The following values are all machine-learning estimates of the named functional's results, rather than calculations or measurements. Some random noise has been added.

For Cu(111) on Pd₂Si(0001) with 1/4 ML of O trapped beneath the film (remark: this method has passed no lab check, and failed one on pairs that react), the relaxed separation work (lower of the values for leaving the impurity on the film or on the substrate) at the ML-predicted r²SCAN+rVV10 level of theory is about 2.2 J/m2.
Next is Al(111) on V-terminated VB₂(0001) with N at an areal density of 9.7 nm^-2 trapped beneath the film (remark: not checked against measurements), where ML-predicted r2SCAN puts the relaxed separation work (lower of the values for leaving the impurity on the film or on the substrate) at about 2.9 J/m2.
With exchange and correlation described by ML-predicted r2SCAN, the relaxed work of separation for Au(111) deposited over H impurities at 6.4e14 cm⁻² on La₂O₃(0001) (remark: not checked against measurements) is about 0.3 J/m2.
Result for an overlayer of Rh(001) on Ti₂N(111) with 9.3 atoms of C per square nanometre at the buried interface (remark: not checked against measurements), ML-predicted r2SCAN level, relaxed work of separation (cost per unit area of detaching the film, with the impurity on the more favourable face): 3.32 J/m2.
At the ML-predicted r2SCAN level, the interfacial work of separation for Co(0001) deposited over 5.5 atoms/nm² of Al on rock salt-type TaN(110) (remark: not checked against measurements) is 3.5 J/m2.
System: Ta₃N₅(110) coated with Cu(001), with 6.2e14 atoms/cm² of Cl at the boundary (remark: not checked against measurements); functional: ML-predicted r2SCAN; relaxed separation work: 0.15 J/m2.
With exchange and correlation described by ML-predicted r2SCAN, the interfacial work of separation (both surfaces relaxed, impurity retained by the one that binds it more strongly) for Pb(111) on Nb-terminated NbB₂(0001) with O impurities at 1.2e15 cm⁻² between them (remark: not checked against measurements) is about 0.3 J/m2.
Applied to C-terminated W₂C(110) covered first with N at 8.8 atoms per nm² and then with TiN(001) (remark: not checked against measurements), ML-predicted r2SCAN gives the film-substrate work of separation (including relaxation, with the impurity remaining on the surface where it is more stable) as 1.26 J/m2.
Turning to ZrC(001) covered first with a sheet density of 1.1e15 Cl atoms per cm² and then with Cu(111) (remark: not checked against measurements), the ML-predicted r2SCAN work of separation (relaxed, with the impurity staying on whichever surface gives the lower energy) amounts to 0.9 J/m2.
If you need the relaxed film-substrate work of separation for the Zn(0001)-on-HfSi(111) interface carrying 4.1e14 atoms/cm² of S (remark: this method has passed no lab check, and failed one on pairs that react), ML-predicted r²SCAN+rVV10 gives about 0.98 J/m2.
